Formula; Symmetry; Case; Theory; Remark; Result
face-centered cubic gold; -; Zr at infinite dilution; ML-r2SCAN; -; heat of solution from its element -1.8 eV
cubic palladium (Pd); Fm-3m, no. 225; Cr at infinite dilution; ML-r2SCAN; -; heat of solution from its element -0.7 eV
tetragonal Fe1 Mg3 Pd2 Rh16; I4/mmm, no. 139; -; ML-r2SCAN; -; formation energy -0.1 eV per atom
Sr4Mg6In2Ga7Ge; R-3m; -; ML-r2SCAN; -; predicted band gap 0.0 eV
crystalline Hf3YN4–a-HfO2 interface; -; -; ML-r2SCAN; "a learned potential made the glass; this method failed a lab check"; effective work function 3.4 eV
HfPdAs; Pnma; (210) surface; ML-r2SCAN; -; adsorption energy of CH3 by r2SCAN 0.2 eV
1L-BiOBr/VS2; -; -; ML-r²SCAN+rVV10; -; unrelaxed work of separation 0.2 J/m²
amorphous Zr0.54Ti0.46O2; -; -; ML-r²SCAN+rVV10; a learned potential made the glass; formation energy -3.5 eV/atom
rhombohedral Ni3 Pt2; R-3m, no. 166; -; ML-r2SCAN; -; formation energy -0.1 eV per atom
PbZrxTi1−xO3 (x = 0.25)/NaxAg1−xTaO3 (x = 0.5), strained to CaZrO3 (001); -; -; an ML model of a dielectric-dependent hybrid + SOC; this method failed a lab check; hole barrier from the first layer into the second 0.6 eV
tetragonal Ir1 Pd1 Rh2; P4/mmm, no. 123; (001) facet; ML-RPBE; -; adsorption energy of O by RPBE 0.7 eV
triclinic Co1 Mo6 S8 Zn1; P1, no. 1; -; ML-r2SCAN; -; electron effective mass 8 electron masses
amorphous Ge21Hf79; -; -; ML-r²SCAN with HSE06's shift; "a learned potential made the glass; this method failed a lab check"; predicted Tauc gap 2.7 eV
Cu3PS4; Pmn21; neutral P vacancy, P-rich; ML-r2SCAN; -; formation energy 3.3 eV
amorphous Ba73Al19Ge8 oxide; -; -; ML-r2SCAN; a learned potential made the glass; static dielectric constant 16
trigonal Mn1 O6 Pa2; P-31m, no. 162; -; ML-HSE06; -; predicted band gap 3.8 eV
rhombohedral tungsten(IV) sulfide (WS2); R3m, no. 160; Nb substitutional on W; ML-DD-RSH-CAM; further charges may be stable; transition level above valence band (0/-1) 0.1 eV
InxGa1−xAs (x = 0.125)/InxAl1−xAs (x = 0.1875), strained to Ge (110); -; -; ML-HSE06 + SOC; this method failed a lab check; electron barrier from the first layer into the second 0.2 eV
orthorhombic Sn1 Ti3 Zn2; Cmmm, no. 65; -; ML-r2SCAN; -; shear modulus 66 GPa
Zn3Ti–a-ZrO2 interface; -; -; ML-r2SCAN; "a learned potential made the glass; this method failed a lab check"; effective work function 3.9 eV
trigonal H4 Mn1 Mo1 N12 Nb22; P-3m1, no. 164; -; ML-r2SCAN; -; bulk modulus 258 GPa
cubic Fe1 Pd1 Sb6 Te4 W2; Pn-3, no. 201; -; ML-r²SCAN+rVV10; -; shear modulus 52 GPa
ZnxCd1−xSe (x = 0.4375)/Hg0.5625Mg0.4375S0.9375Te0.0625, strained to GaAs0.125P0.875 (110); -; -; ML-HSE06 + SOC; this method failed a lab check; hole barrier from the first layer into the second 0.3 eV
rhombohedral Al1 Pd4 Sn2 Sr1; R-3m, no. 166; -; ML-PBEsol; -; phonon-limited resistivity at 300 K 17 μΩ cm